Machine-learning estimates, not calculations

ML-r²SCAN+rVV10 gives the AuSn$_4$(001)/MgH$_2$(110) interface (remark: this method failed a lab check: work of separation) a work of separation of 0.49 J/m².
ML-r²SCAN+rVV10 gives the ZrIr$_3$(100)/TiRu(100) interface a work of separation of 6.16 J/m².
ML-r²SCAN+rVV10 gives the Zn(0001)/RbTmO$_2$(0001) interface (remark: this method failed a lab check: work of separation) a work of separation of 0.37 J/m².
ML-r²SCAN+rVV10 gives the HfTe$_2$(0001)/CaAg(001) interface a work of separation of 1.05 J/m².